Neural-network predictions (not first-principles results)

With ML-r2SCAN+rVV10 with HSE06 band edges, we obtain for H_i in HgMg3Se4 (P-43m) (remark: further charges may be stable) a (1+/0) level relative to the valence band maximum of 2.0 eV.
Calculations on a (10-1)-oriented CuGaAl2O5 surface (P2_1/m) with an ML model of the study of adsorption in HSE06 (starting from r2SCAN+rVV10's structures) yield an adsorption energy E_ads of CO calculated with the HSE06 hybrid functional of -0.6 eV.
Calculations on a (100)-oriented AgZnInSe3 surface (Cm) with ML-DFT-r2SCAN yield a surface energy of 0.4 J/m².
Calculations on the junction between Al0.1875In0.8125Sb and CdTe, coherently strained to (001)-oriented CdTe with ML-HSE06 + SOC (remark: this method failed a lab check) yield a hole barrier from the first layer into the second layer of 0.6 eV.
Calculations on MgTaCoRu (F-43m) with ML-DFT-r2SCAN yield a plasma frequency of 2.2 eV.
With ML-DFT-HSE06, we obtain for GeTa3S6 (P6_3/mcm) a predicted Eg of 0.0 eV.
With ML-r2SCAN+rVV10, we obtain for Li2CO3(001) (zabuyelite structure) with an Au(001) overlayer (remark: this method failed a lab check) a work of separation W_sep of 0.4 J/m².
With ML-DFT-HSE06, we obtain for ZnCdSrF6 (P321) a predicted Eg of 6.4 eV.
Calculations on glassy S36Te33Si31 with ML-r2SCAN+rVV10 (remark: a learned potential made the glass) yield a density (d) of 3.2 g/cc.
Calculations on the (10-10) surface of Ba3CoCu2Ag3 (P-6m2) with ML-BEEF-vdW, on RPBE's structures yield a BEEF-vdW adsorption energy of CH3 of 0.7 eV.
With ML-r2SCAN+rVV10 with HSE06 band edges, we obtain for a ScNiBi(110) [F-43m]/AlInP2(100) [P-4m2] [zincblende (110)] heterostructure a hole barrier from the film into the substrate of 1.4 eV.
With ML-HSE06 + SOC, we obtain for the junction between Ga0.5625Al0.4375As and Al0.375Ga0.625As0.625P0.375, coherently strained to (110)-oriented Al0.1875Ga0.8125P (remark: this method failed a lab check) an electron barrier from the first layer into the second layer of 0.0 eV.
With ML-r2SCAN+rVV10 with HSE06 band edges, we obtain for a Co(10-10) contact to WSi2N4 monolayer (remark: this method failed a lab check) an n-type Schottky barrier height of 0.5 eV.
With ML-r2SCAN+rVV10, we obtain for a PtTe contact to PbI2 monolayer a rigid work of separation of 0.2 J/m².
With ML-DFT-HSE06, we obtain for Bi2AlS4Cl (C2/m) a predicted Eg of 2.5 eV.
With ML-DFT-r2SCAN, we obtain for a (010)-oriented Cs2AgTaS4 surface (Fddd) a surface energy of 0.1 J/m².
Calculations on Zn4FeAu (C2/c) with ML-DFT-r2SCAN yield a plasma frequency of 3.7 eV.
Calculations on Ag4Cu5O10 (P2/m) with ML-DFT (LDA) yield a bulk modulus B0 of 95 GPa.
Calculations on Mg_Cu in wurtzite-stannite Cu2CdSiSe4 with ML-DFT-HSE06 (remark: further charges may be stable) yield a (1+/0) level relative to the valence band maximum of 1.6 eV.
With ML-r2SCAN+rVV10, we obtain for neutral V_Bi in LiBi3O8 (Cmmm) (Bi-rich conditions) a formation energy of 7.6 eV.
Calculations on Ni on Ca's site in CaB2C2 (I4/mcm) (in the growth that favours it most) with ML-r2SCAN with HSE06 band edges (remark: further charges may be stable) yield a formation energy ΔEf with the Fermi level at the center of the bandgap of 3.8 eV.
With ML-DFT-r2SCAN, we obtain for Y2Rh3Co (P6_3/mmc) a plasma frequency of 2.8 eV.
With ML-r2SCAN+rVV10, we obtain for amorphous Hf51Si49 oxynitride with 8% N (remark: a learned potential made the glass) a density (d) of 5.9 g/cc.
Calculations on C5H8N2O3 (P2_1) with ML-DFT-HSE06 yield a predicted Eg of 5.6 eV.